Output of a DFT surrogate (not calculations).

At the ML-r2SCAN level, Rb2Ra3Li4As4 (No. 99) shows a static dielectric constant of 17.6.